Approximate values from a learned model for real and hypothetical materials

ML-r²SCAN+rVV10 gives K2MgAg2GeTe5 (Fmm2, orthorhombic) a B0 of 25.0 GPa.
ML-r²SCAN+rVV10 with HSE06 band edges predicts that Re(0001) on Nb2O5(110) (B-type pentoxide structure) has an n-SBH of 0.82 eV.
ML-r²SCAN+rVV10 gives GdAlO3(110) with a GeS2(001) overlayer, lattice match 2 (remark: this method failed a lab check) a work of separation per unit area of 0.40 J/m2.
ML-r²SCAN+rVV10 gives Ba5MgPa4Sb2O21 (Cc) a predicted electronic band gap of 3.23 eV.
ML-r2SCAN gives iridium(IV) sulfide(11-22) surface (P-62c, hexagonal) a surface energy of 0.67 J/m2.
ML-r²SCAN+rVV10 gives Zn2V2O7(110) with a TmTl(110) overlayer (remark: this method failed a lab check) a work of separation per unit area of 2.71 J/m2.
ML-r²SCAN with HSE06 band edges gives TiCr2 on ZnO(10-10) (remark: this method failed a lab check) an n-SBH of -0.13 eV.
ML-r²SCAN+rVV10 with HSE06 band edges predicts that a film of ThN(100) on SnO2(100) (remark: this method failed a lab check) has an n-SBH of -0.58 eV.